Neural-network predictions for possibly hypothetical materials (not first-principles results):

Within ML-r2SCAN meta-GGA, the Cu_Rh–Rh_Cu double antisite in Y$_2$RhCu$_3$Ge$_4$ (P$\bar{4}$m2) (charge: 0) is found to have an energy required to interchange two atoms on nearby lattice sites of -0.04 eV. Within ML-r2SCAN+rVV10, As and Fe on each other's sites in FeAsP (P2/m) (charge: 0) is found to have an energy required to interchange two atoms on nearby lattice sites of 4.44 eV. Within ML-r2SCAN meta-GGA, the Ca_Zr–Zr_Ca double antisite in CaZrN (P4/nmm) (charge: 0) is found to have an energy required to interchange two atoms on nearby lattice sites of 1.79 eV. The Al_Ni–Ni_Al double antisite in NiAlGe$_2$ (Pnma) (charge: 0) was studied in ML-r2SCAN meta-GGA, where its energy required to interchange two atoms on nearby lattice sites equals 1.59 eV. Within ML-r2SCAN meta-GGA, Se and S on each other's sites in La4Sn2Se18S3 (Cmce) (charge: 0) is found to have an energy required to interchange two atoms on nearby lattice sites of 0.14 eV. The Ge_Sn–Sn_Ge double antisite in BaSn$_3$Ge$_4$ (Pnma) (charge: 0) was studied in ML-r2SCAN+rVV10, where its energy required to interchange two atoms on nearby lattice sites equals 0.05 eV. Within ML-r2SCAN meta-GGA, the Te_Ir–Ir_Te double antisite in iridium ditelluride (Pnma) (charge: 0) is found to have an energy required to interchange two atoms on nearby lattice sites of 3.79 eV. The Mn_F–F_Mn double antisite in FMn$_2$ (I4/mcm) (charge: 0) was studied in ML-r2SCAN meta-GGA, where its energy required to interchange two atoms on nearby lattice sites equals 1.93 eV.